Estimates, from a fitted model

Each compound, then its ML-estimated formation enthalpy [eV/atom]
HfAl₂.₃₄Zn₀.₆₆: -0.43
Ag₂Fe₄Ca₂Te₉: -0.50
Ca₀.₂Fe₀.₈O: -1.83
NRu: 0.08
CsB₅S₈: -0.67
Mo₂S [I4₁/amd, No. 141]: -0.39
TbPbBrCl4: -1.93
H₃AsO₄: -1.19